* β-Al<sub>1.25</sub>In<sub>0.5</sub>Ga<sub>0.25</sub>O<sub>3</sub>/β-(In<sub>0.125</sub>Ga<sub>0.875</sub>)<sub>2</sub>O<sub>3</sub> heterojunction on β-Al<sub>0.75</sub>Ga<sub>1.25</sub>O<sub>3</sub>(010): an ML model of a dielectric-dependent hybrid + SOC (remark: this method failed a lab check) hole barrier from the first layer into the second -0.09 eV